Estimated by a model fitted to DFT

estimated r2SCAN+rVV10 run on film of tetragonal TiAl₃ (112) on tetragonal MoO₂ (101) finished: work of separation W_sep = 2.88 J m⁻²
estimated r2SCAN+rVV10 run on film of orthorhombic YGe₃ (010) on β-NaN₃ (11-20) (remark: this method failed a lab check: work of separation) finished: work of separation W_sep = 0.71 J m⁻²
estimated r2SCAN+rVV10 run on I4/m Zr5Te4(110) on Fm-3m PtIn2(110) finished: work of separation W_sep = 1.21 J m⁻²
estimated r2SCAN+rVV10 run on film of fcc Cu (100) on hexagonal MoC (10-10) finished: work of separation W_sep = 3.61 J m⁻²
estimated r2SCAN+rVV10 run on film of fcc Pt (111) on rhombohedral KDyS₂ (10-14) (remark: this method failed a lab check: work of separation) finished: work of separation W_sep = 1.47 J m⁻²
estimated r2SCAN+rVV10 run on film of monoclinic ZnV₂O₆ (10-1) on SiO₂ (101) [I-42d] finished: work of separation W_sep = 2.06 J m⁻²
estimated r2SCAN+rVV10 run on film of rhombohedral NiS (11-20) on rhombohedral ZnSnF₆ (01-12) (remark: this method failed a lab check: work of separation) finished: work of separation W_sep = 0.49 J m⁻²
estimated r2SCAN+rVV10 run on film of orthorhombic AlGaN₂ (100) [wurtzite (11-20)] on cubic ScPdSb (110) finished: work of separation W_sep = 1.78 J m⁻²
estimated r2SCAN+rVV10 run on film of η′-Cu₆Sn₅ (100) on cubic Rb₂SnCl₆ (110) (remark: this method failed a lab check: work of separation) finished: work of separation W_sep = 0.43 J m⁻²
estimated r2SCAN+rVV10 run on film of TaN (10-10) [P-6m2] on cubic PbS (110) (remark: this method failed a lab check: work of separation) finished: work of separation W_sep = 0.71 J m⁻²
estimated r2SCAN+rVV10 run on film of rhombohedral Ti₅Al₂C₃ (0001) on cubic GaAs (111)A (remark: this method failed a lab check: work of separation) finished: work of separation W_sep = 2.98 J m⁻²
estimated r2SCAN+rVV10 run on CuAu (101)/α-cristobalite-type SiO₂ (001) stack (remark: this method failed a lab check: a work of adhesion's change between two substrates) finished: work of separation W_sep = 1.35 J m⁻²
estimated r2SCAN+rVV10 run on film of NaCl-type TbTe (100) on orthorhombic TiSi (210) finished: work of separation W_sep = 1.18 J m⁻²
estimated r2SCAN+rVV10 run on film of fcc Au (100) on cubic BaSnO₃ (110) (remark: this method failed a lab check: work of separation) finished: work of separation W_sep = 1.13 J m⁻²
estimated r2SCAN+rVV10 run on film of body-centered tetragonal In (001) on marcasite-type OsSb₂ (110) (remark: this method failed a lab check: work of separation) finished: work of separation W_sep = 1.43 J m⁻²
estimated r2SCAN+rVV10 run on film of hexagonal ScTe (10-11) on cubic YMg (100) finished: work of separation W_sep = 1.66 J m⁻²
estimated r2SCAN+rVV10 run on Pbcn FeAl3Si2(110) on R-3c Al2O3(0001) (remark: this method failed a lab check: work of separation) finished: work of separation W_sep = 1.75 J m⁻²
estimated r2SCAN+rVV10 run on film of orthorhombic Sb₂Se₃ (100) on cubic InP (100) finished: work of separation W_sep = 0.44 J m⁻²
estimated r2SCAN+rVV10 run on film of hexagonal NbAu₂ (11-20) on WC-type ZrTe (11-20) finished: work of separation W_sep = 2.23 J m⁻²
estimated r2SCAN+rVV10 run on film of tetragonal Zr₃Ge (100) on cubic GaAs (100) (remark: this method failed a lab check: work of separation) finished: work of separation W_sep = 3.3 J m⁻²
estimated r2SCAN+rVV10 run on film of face-centered cubic Ni (100) on orthorhombic SiS₂ (100) (remark: this method failed a lab check: work of separation) finished: work of separation W_sep = 1.81 J m⁻²
estimated r2SCAN+rVV10 run on film of hexagonal PtSb (10-10) on cubic Na₂S (111) (remark: this method failed a lab check: work of separation) finished: work of separation W_sep = 0.43 J m⁻²
estimated r2SCAN+rVV10 run on Pmmn TaNi3(010) on I41/amd Mo2N(101) finished: work of separation W_sep = 5.62 J m⁻²
estimated r2SCAN+rVV10 run on Pnnm Ti2Se(100) on Fm-3m Co(100) finished: work of separation W_sep = 4.14 J m⁻²
estimated r2SCAN+rVV10 run on film of cubic ScAl₃ (110) on tetragonal TiAlN₂ (001) [rock salt (100)] finished: work of separation W_sep = 2.19 J m⁻²
estimated r2SCAN+rVV10 run on film of cubic Nb₃Pt (100) on cubic Mo₃Ga (110) finished: work of separation W_sep = 5.16 J m⁻²
estimated r2SCAN+rVV10 run on film of orthorhombic GeSe (100) on rhombohedral Al₄C₃ (0001) finished: work of separation W_sep = 0.58 J m⁻²
estimated r2SCAN+rVV10 run on Cr(110) on WSi2(101) (molybdenum disilicide structure) (remark: this method has passed no lab check, and failed one on pairs that react) finished: work of separation W_sep = 4.06 J m⁻²
estimated r2SCAN+rVV10 run on film of tetragonal Ti₂N (210) on cubic K₂Se (110) (remark: this method failed a lab check: work of separation) finished: work of separation W_sep = 1.1 J m⁻²
estimated r2SCAN+rVV10 run on Re (0001)/LaB₆ (111) stack (remark: this method has passed no lab check, and failed one on pairs that react) finished: work of separation W_sep = 3.1 J m⁻²
estimated r2SCAN+rVV10 run on P63/mmc Pt2B(0001) on I4/mmm WSi2(101) finished: work of separation W_sep = 3.89 J m⁻²
estimated r2SCAN+rVV10 run on film of L12 NbIr₃ (110) on hexagonal ZnO (11-20) (remark: this method failed a lab check: work of separation) finished: work of separation W_sep = 2.97 J m⁻²